## Hf3Si2/GaN (10-10) contact
ML-r2SCAN results
interfacial energy per unit area (γ_int): 0.56 J/m²